Task: estimate the ML-r2SCAN+rVV10 result for amorphous Na–Ge–Se (22 at.% Na, 42 at.% Ge and 36 at.% Se) (remark: a learned potential made the glass).
Answer: density 4.49 g/cm³

Task: estimate the ML-r2SCAN result for BiC6CoHf8 (R3m).
Answer: estimated band gap 0.00 eV

Q: What does ML-r2SCAN give for NdO8P2Rb3 (P21/m)?
A: The mean electron mass is 0.63 electron masses.

Q: What does ML-r2SCAN give for amorphous Al58B21Ba10Hf11 oxide (remark: a learned potential made the glass)?
A: The static dielectric constant is 9.0.

Q: What does ML-HSE06 with spin–orbit coupling give for Cd0.8125Mg0.1875S0.0625Te0.9375/InSb on CdSe0.125Te0.875(001) (remark: this method failed a lab check)?
A: The electron barrier from the first layer into the second is -0.49 eV.

Q: What does ML-r2SCAN+rVV10 give for amorphous As–Sb–Te (36 at.% As, 19 at.% Sb and 45 at.% Te) (remark: a learned potential made the glass)?
A: The density is 5.57 g/cm³.

Q: What does ML-r2SCAN+U give for a (001)-oriented CaMnO6Te surface (C2/c) (from the bulk band edges)?
A: The ionization potential is 4.96 eV.

Q: What does an ML model of a dielectric-dependent hybrid with spin–orbit coupling give for the junction between BaTiO3 and BaHfxTi1−xO3 (x = 0.75), (001) orientation, at the in-plane lattice constant of SrTiO3 (remark: this method failed a lab check)?
A: The electron barrier from the first layer into the second is 0.69 eV.

Task: estimate the ML-r2SCAN+rVV10 result for amorphous Hf50In50 oxide (remark: a learned potential made the glass).
Answer: Young's modulus 124 GPa

Q: What does ML-r2SCAN and r2SCAN+rVV10 give for Ag4Ga3In2P7Se20 (P-31c)?
A: The static permittivity is 12.2.

Q: What does ML-PBEsol give for a (10-14)-oriented Co3Os3S13Se surface (R-3m)?
A: The surface energy is 0.84 J/m².

Q: What does ML-r2SCAN give for Ca4K3Rh (R-3m)?
A: The bulk modulus is 11.6 GPa.

Task: estimate the ML-r2SCAN with HSE06 band edges result for the Pt_Ti defect in HfTiO4 (hafnium titanate) (P2/c) (optimal growth conditions for forming the defect) (remark: further charges may be stable).
Answer: formation energy with Fermi level in mid gap 0.92 eV

Q: What does ML-r2SCAN+D3 give for amorphous Ga–Si–Sb–S (18 at.% Ga, 47 at.% Si, 4 at.% Sb and 31 at.% S) (remark: a learned potential made the glass)?
A: The formation energy is -0.32 eV/atom.

Task: estimate the ML-r2SCAN+rVV10 with HSE06 band edges result for ML TiS3 supported on TaS2 (remark: this method failed a lab check).
Answer: electron barrier 0.95 eV

Task: estimate the ML-r2SCAN result for amorphous Sn0.58Ga0.22Pb0.15Al0.05Ox (remark: a learned potential made the glass).
Answer: static dielectric constant 14.9